Pt₃Sn (111)–calcium molybdate (112) interface / ML-r²SCAN+rVV10 with HSE06 band edges / n-SBH 1.2 eV
a-Ba₀.₇Si₀.₃O₀.₉₅N₀.₂₄ on top of gallium nitride / ML-r²SCAN with hybrid band edges (remark: a learned potential made the glass; this method failed a lab check) / electron injection barrier 1.0 eV